We used a machine-learned model to estimate what the named method would give for every value below; these are not calculations or measurements. Some random noise has been added.

Applied to the Na/Si(100) interface with indium on the Si sublattice (remark: an idealized interface), estimated r²SCAN gives the solute segregation energy (energy with the dopant at its preferred interface site less that with it in the semiconductor) as -1.56 eV.
For the Mg–S complex (Mg_Ge–S_i) in zincblende SiGe (chemically ordered alloy), estimated HSE06 gives the binding energy (positive if they attract) (between neutral defects) as 1.7 eV.
The estimated HSE06 result for the interstitial-to-cluster binding energy of the Al4V complex in Ge (germanium) after capturing the Ta_i defect (remark: all defects neutral) is 2.5 eV.
Checked the estimated HSE06 binding energy Eb (positive means attraction) for neutral defects for a nearest-neighbor Sr(Si)–Br(Ge) pair in zinc-blende GeSi (F-43m, alloy with ordered site occupancy) and got about 3.5 eV.
With exchange and correlation described by estimated r2SCAN+rVV10, the work of adhesion (energy per area to part the interface into relaxed surfaces, leaving the impurity where the energy is lower) for the Co(0001)-on-baddeleyite-type HfO2(111) interface carrying 14.4 fluorine atoms per square nanometre (remark: this method failed a lab check: a work of adhesion's change between two substrates) is about 0.7 J/m².
With the estimated HSE06 functional, the association energy (positive if bound) for neutral pair from neutral constituents for Ag_Ge–Ta_i in Ge works out to 2.3 eV.
Note on a pair made of Ag at the Ga position and Y at the Ga position in zinc-blende gallium antimonide: binding energy (positive if they attract) (between neutral defects) with estimated HSE06 is 0.66 eV.
Note that the estimated r²SCAN interface segregation energy (lowest-energy interface site minus semiconductor bulk site) for substitutional nitrogen at the interface of SiGe(100) with an overlayer of Sr5Si3 (remark: an idealized interface) is -3.5 eV.
Within the estimated r²SCAN approximation, the segregation energy (energy change on moving the dopant from inside the semiconductor to its most stable interface site) for a substitutional nitrogen atom placed at the amorphous Al0.8Y0.2O1.5-on-Ge(100) interface (remark: an idealized interface; a learned potential made the glass) takes the value about -2.0 eV.
[estimated HSE06] The binding energy (positive if they attract) (between neutral defects) for the platinum–tungsten complex (Pt_{Ge}–W_{Ge}) in zincblende SiGe (F-43m, No. 216, atomically ordered alloy) is 0.6 eV.
The dopant segregation energy obtained with estimated r²SCAN for the Mo_i defect in the interfacial region of amorphous Y0.8Sr0.2O1.4/Si(100) (remark: an idealized interface; a learned potential made the glass) is 0.1 eV.
Density functional theory with estimated r²SCAN puts the relaxed work of adhesion for an interface holding 1/2 ML of chlorine between Ni(001) and Mg-terminated KMgF3(001) (remark: not checked against measurements) at 0.30 J/m².
The binding energy (positive if they attract) (between neutral defects) obtained with estimated HSE06 for a complex of an interstitial Zr atom and Ga-site Pd in zinc blende GaAs (F-43m, no. 216) is about 2.0 eV.
The predicted E_bind (neutral defects, positive if bound) for the fluorine–vacancy complex (Fᵢ–V_Ti) in rutile (TiO₂), using estimated HSE06, is 2.3 eV.
